Surrogate-model predictions

Fe (110) (Im-3m) covered by YPd3 (100) (Pm-3m); ML-r2SCAN+rVV10; work of separation (WoS): 3.26 J m-2
BaMg2P2 (0001) (P-3m1) covered by Bi2Te2Se (0001) (R-3m); ML-r2SCAN+rVV10; work of separation (WoS): 0.55 J m-2
CuZn(110) on BaF2(110) (fluorite structure); ML-r2SCAN+rVV10 (remark: this method failed a lab check: a work of adhesion's change between two substrates); interfacial cleavage energy: 0.38 J m-2
Mo2N (100) (I4_1/amd) covered by Sr (10-11) (P6_3/mmc); ML-r2SCAN+rVV10; work of separation (WoS): 1.75 J m-2
SrS (100) (Fm-3m) covered by ScNi2 (111) (Fd-3m); ML-r2SCAN+rVV10 (remark: this method failed a lab check: work of separation); work of separation (WoS): 1.24 J m-2
Ti (10-11) (P6_3/mmc) covered by NbPd3 (001) (I4/mmm); ML-r2SCAN+rVV10; work of separation (WoS): 5.03 J m-2
Cmcm BaPd(010) on Pm-3m NbO(100); ML-r2SCAN+rVV10; work of separation (WoS): 1.07 J m-2
Sc2C (0001) (P-3m1) covered by TiAl3 (001) (I4/mmm); ML-r2SCAN+rVV10; work of separation (WoS): 3.1 J m-2